Machine-learning estimates, not calculations

compound  theory  work of separation [J/m^2]
orthorhombic SrZrO3 (010) grown on tetragonal ZnGa2Te4 (001)  surrogate r²SCAN+rVV10  1.15
bcc Nb (100) grown on tetragonal Ti5Si4 (001)  surrogate r²SCAN+rVV10  4.31
Im-3m Li(110) on I4/mcm V5Si3(101)  surrogate r²SCAN+rVV10  2.06
R-3 Pd20Te7(01-12) on I41/amd YSi2(001)  surrogate r²SCAN+rVV10  2.99